Properties predicted by machine learning for known or invented materials.

At the ML-r2SCAN level, Na2O-doped HfO2 glass (5.8 mol% Na2O) (remark: a learned potential made the glass) shows a static dielectric constant of 18.1.